Surrogate-model predictions

We ran estimated HSE on a carbon–germanium defect pair (C_O–Ge_Ga) in beta-gallium oxide (space group C2/m, #12) and found that its binding energy E_b (positive means attraction) for Fermi level in the middle of the gap is -0.49 eV.